Estimates for ideal, clean interfaces

Fe3Al2Si4(001) on top of TiIr3(110) by estimated r2SCAN+rVV10 -> work of separation 5.33 J m⁻²
R-3m CuAlO2(01-12) on P63/mmc BN(0001) by estimated r2SCAN+rVV10 -> work of separation 0.38 J m⁻²
Cr5B3(112) on top of Cu2CdGeS4(010) by estimated r2SCAN+rVV10 (remark: this method failed a lab check: work of separation) -> work of separation 2.75 J m⁻²
cubic La(100) on top of Ru(0001) by estimated r2SCAN+rVV10 -> work of separation 3.57 J m⁻²